Compound, Space group, Theory, Result
LiTlBr₄, P4̄2c, ML-r2SCAN+rVV10, m_h 2.58 m_0
Sc₃PS₃, C2/m, ML-DFT (r2SCAN), m_h 0.48 m_0
Ba2SrSc2N4, P-4, ML-DFT (r2SCAN), m_h 2.04 m_0
MnYFeO₄, Pnma, ML-r2SCAN+U, m_h 4.2 m_0
Sr₅O(PO₄)₃, P6₃/m, ML-DFT (r2SCAN), m_h 12.3 m_0
MnAlO₂(BO₃), Cmc2₁, ML-r2SCAN+U, m_h 4.0 m_0
SmV₂O₆(ClO₃), Pbcm, ML-DFT (r2SCAN), m_h 5.6 m_0
Bi₂AlSe₄I, C2/m, ML-r2SCAN+rVV10, m_h 0.68 m_0
CaBiAsSe₃Cl₂, Cmcm, ML-r2SCAN+rVV10, m_h 0.56 m_0
GdZr₆WO₁₆, I422, ML-DFT (r2SCAN), m_h 15.3 m_0
BaSr₄Mg₂O₁₄, P2/c, "ML-r2SCAN, averaged at 300 K, over all directions", avg. m_h* 3.10 m_0
Mg₂PtSnO₆, Fm3̄m, ML-DFT (r2SCAN), m_h 2.13 m_0
HfZr₂Sn₂IrO₁₂, Cm, ML-r2SCAN+rVV10, m_h 3.4 m_0
KNaWO₄, Cc, ML-DFT (r2SCAN), m_h 9.0 m_0
NiRa₂F₆, C2/c, ML-r2SCAN+U, m_h 22.9 m_0
Tl₄Zn₃HgP₄F₂₄, Cm, ML-r2SCAN+rVV10, m_h 3.08 m_0
Cr12H10Cl3N3O2, P-1, ML-r2SCAN+rVV10, m_h 15.4 m_0
Cd₂ScSbO₆, P2₁/c, ML-DFT (r2SCAN), m_h 3.8 m_0
U₃B₂AsO₁₅, C2/c, ML-r2SCAN+U, m_h 14.8 m_0
Zr₂Bi₅RuO₁₄, R3̄m, ML-r2SCAN+rVV10, m_h 2.87 m_0
K₂BaCaSb₂, Pmc2₁, ML-r2SCAN+rVV10, m_h 1.23 m_0
CsNbVS3N3, P3, ML-DFT (r2SCAN), m_h 1.64 m_0
RbCr(SeO₃)₂, R3̄, ML-r2SCAN+U, m_h 7.0 m_0
Mg₁₀FeCoNi₂₀O₃₂, P4/mmm, ML-r2SCAN+U, m_h 8.7 m_0
LuBiO₃, R3c, ML-DFT (r2SCAN), m_h 3.9 m_0
MgAl5Ga14SiN21, P3m1, ML-r2SCAN+rVV10, m_h 1.82 m_0
Rb₂NaNbS₄, Fddd, ML-r2SCAN+rVV10, m_h 2.44 m_0
SrGdKSe2S, Cmcm, ML-r2SCAN+rVV10, m_h 1.05 m_0
Mn₂ZrS₆, P3̄m1, ML-r2SCAN+rVV10, m_h 0.81 m_0
At₂Br, C2, ML-r2SCAN+rVV10, m_h 1.35 m_0
Ru₂ZrSi, Fm3̄m, ML-DFT (r2SCAN), m_h 0.186 m_0
CuGaSnSe4, I-4, ML-DFT (r2SCAN), m_h 0.78 m_0